Compound	Symmetry	Case	Functional	Remark	Result
FrGeH$_3$	Pmn2$_1$	-	ML-r2SCAN+rVV10	-	shear modulus 6.4 GPa
K$_3$Ca$_2$H$_7$	I4/mmm	-	ML-r2SCAN	-	CBM effective mass 0.88 m0
ZnFe(CO$_3$)$_2$	P$\bar{1}$	at 300 K	ML-r2SCAN+U	-	lattice thermal conductivity without isotope scattering 5.9 W/m-K
glassy La$_{28.1}$Si$_{12}$O$_{47.3}$N$_{12.6}$	-	-	ML-r2SCAN	a learned potential made the glass	estimated band gap including tail states 3.11 eV
Zr$_2$Rh$_3$Pd$_3$	Pmmm	-	ML-r2SCAN	-	estimated energy band gap 0.00 eV
P63/mmc NiSb(10-10) on R-3m RbHoS2(10-14)	-	-	ML-r2SCAN+rVV10	this method failed a lab check	ideal work of separation (W$_{sep}$) 0.42 J/m^2
Sc$_2$SiSe	I4$_1$/amd	(001)-oriented surface	ML-r2SCAN	-	surface energy 0.75 J/m^2
Mg$_{20}$P$_3$Ir$_9$	P$\bar{6}$2m	-	ML-r2SCAN+rVV10	-	K$_0$ 103 GPa
glassy GeSiTe (atomic ratio Ge:Si:Te = 33:17:50)	-	-	ML-r2SCAN+D3	a learned potential made the glass	formation energy 0.08 eV atom⁻¹
Rh$_2$As	Pnma	-	ML-r2SCAN	-	orientation-averaged linear expansion coefficient α(300 K) 10.2 ppm/K
La$_4$Au$_3$Co	Pm	-	ML-r2SCAN	-	K$_0$ 63 GPa
ScB2 on ZnO(000-1)	-	-	ML-r2SCAN with HSE06 band edges	this method failed a lab check	n-type Schottky barrier height -0.11 eV
C$_6$H$_4$F$_8$N$_2$P$_4$	P$\bar{1}$	-	ML-HSE06	-	estimated energy band gap 5.21 eV
RhMn$_2$Au$_{15}$Al$_2$	Pm	-	ML-HSE06	-	estimated energy band gap 0.00 eV
Rb$_2$BeH$_4$	Pnma	-	ML-r2SCAN	-	formation energy -0.37 eV atom⁻¹
rhombohedral AgScO$_2$(01$\bar{1}$2)/tetragonal Bi$_2$OS$_2$(001) interface	-	-	ML-r2SCAN+rVV10 with HSE06 band edges	-	E$_v$(film) - E$_v$(substrate) -0.77 eV